Estimates, from a fitted model

ML-estimated static dielectric constant
CaTi4Ni3O12: 56
Mg2Nb2O7: 16
Li₃Gd₃Mo₂O₁₂: 17
BiAs₄HO₁₂: 14
La₂ZnZrO₆: 30
Ta2Nb3Cd4P3O24: 17
ScMn₂Nb₀.₂Ta₀.₈O₆: 23
SrHf₀.₃₁Ti₀.₆₉O₃: 130
In2Cr3O12: 7.3